Estimates, from a fitted model

# ML-estimated Debye characteristic temperature [K]; ML-estimated formation enthalpy [eV atom⁻¹]
P1 Pr1 Sc1 = 322 -1.25
Cd2.6136Hg0.0264GeTe2 (#194) = 158 -0.29
Ni4 Pd1 Si2 = 404 -0.52
Cu9 Mg2 Sm1 = 307 -0.13
Ga2 Si1 W5 = 367 -0.09
Rh0.78Ni0.22 (#225) = 452 0.01
Hf1 Ru4 Sb12 = 271 -0.29
B1 Co2 Na2 Ni6 Pd3 = 331 -0.10
SrAs2Os2 = 232 -0.42
Ba1 Ga2 Ru2 = 231 -0.34
Lu12.82PtCd0.18 = 181 -0.30
Ca1 Pt1 Sb3 = 216 -0.69
Mn1.9Ge2.1 (#194) = 398 -0.15
Ag1 Ba1 Ga3 = 255 -0.41
Co4 Hf3 Sn13 = 276 -0.27
As2 Dy1 Rh3 (#191) = 318 -0.87
SrCu2As1.8Sb0.2 = 238 -0.59
YBrO = 261 -3.31
C2 Hf1 = 511 -0.48
Mo5P0.38B2.62 = 533 -0.39
Mn2 O6 Ru1 Y1 = 472 -2.28
Sc0.9Hf0.1TaAl = 332 -0.33
Pd2GaTe2 = 192 -0.49
Er3 Rh7 Sb2 = 275 -0.83